{"formula": "Mn2Au(001) [I4/mmm]/MgTiO3(0001) [R-3]", "xc": "ML-r2SCAN+rVV10", "remark": "this method failed a lab check", "work of interfacial separation [J/m^2]": 1.28}